Values estimated by a neural network (not first-principles results):

Compound; Space group; Functional; CBM effective mass [m₀]
Br4Cs2MoO14; P-1, #2; ML-r²SCAN; 11
CaCd2Cl9Rb3; Cc, #9; ML-r2SCAN+rVV10; 0.5
Be2AlPN4; I-42m; ML-HSE06 with spin-orbit coupling where it matters, over all directions; 0.4
C9H9Br2CuN2; R3c, #161; ML-r2SCAN+rVV10; 5
Ga3InSb4; P-42_1m, #113; ML-r2SCAN+rVV10; 0.05
AsMnO15P2V2; Imm2, #44; ML-r²SCAN; 4
Br24MgMn10Sr; Pmmn, #59; ML-r2SCAN+U+rVV10; 3
Ba4FeO8Ta; Cmmm, #65; ML-r2SCAN+U; 4
NpO4RbSr; P-4m2, #115; ML-r²SCAN; 6
Cs3Ce3NpS8; R-3m; ML-r2SCAN+rVV10; 5
O6PaSnSr; C2, #5; ML-r2SCAN+U; 13
NaCdAlF6; Pnma; ML-r²SCAN; 0.6
CsNaSc2S4; P-1; ML-r²SCAN; 0.9
CsInSe2; C2/c, #15; ML-r2SCAN+rVV10; 0.3
BiCoO6Sr2; I4/m, #87; ML-r2SCAN+U; 0.6
Ga2N4SiZn; I-42m, #121; ML-r2SCAN+rVV10; 0.27
Rb2PrPu3O12; C2; ML-r²SCAN; 5
Lu3YN4; P63/mmc; ML-r2SCAN, without spin-orbit coupling; 0.3
Cu3Nb2O8; P2_1, #4; ML-r²SCAN; 7
CeCl7CsMn; P4_2/mmc, #131; ML-r2SCAN+U; 32
C34H30N2NiO12; P-1, #2; ML-r2SCAN+rVV10; 7
Y3Be3BiW3O19; I-4m2; ML-r²SCAN; 0.9
AsGeNaO5; C2/c, #15; ML-r²SCAN; 0.4
BiCa3P; C2/c, #15; ML-r2SCAN+rVV10; 0.23